Estimates for ideal, clean interfaces

compound  method  work per unit area to separate the interface into two free surfaces [J/m2]
film of LaSb(100) (Fm-3m) on ZrS(001) (P4/nmm)  estimated r2SCAN+rVV10  0.6